{"compound": "InAlAs2(110)–AuSn interface", "method": "ML-r2SCAN", "interfacial energy per unit area (γ_int) [J/m^2]": 0.59}
{"compound": "tetragonal Ti2Sn3O10 (titanium tin oxide)", "space_group": "P4_2/mnm", "method": "ML-r2SCAN", "estimated band gap E_g [eV]": 2.40}